Rough figures, taken from calculations and perturbed at random

- silicon, substitutional C on the Si site directly beside Al occupying one Si site: approximate HSE06 binding energy with the Fermi level at the valence band's top 0.45 eV
- monoclinic HfO2, first-neighbour pair formed by Ti at a site normally held by Hf and a vacant O site: approximate HSE06 binding energy with the Fermi level at the host's own trapped hole's level 0.36 eV
- 4H-SiC, interstitial N atom and the F-on-C substitution on neighbouring sites: approximate HSE06 (remark: F_C–N_i(+2) can rearrange into a lower defect; F_C–N_i can rearrange into a lower defect; N_i can rearrange into a lower defect) pair binding energy at total charge +2 3.26 eV
- alpha-Al2O3 [R-3c], nearest-neighbor pair of an O vacancy and a vacancy on the O site: approximate HSE06 energy released by the reaction v_O(0) + v_O(+1) → v_O–v_O(+1) 0.24 eV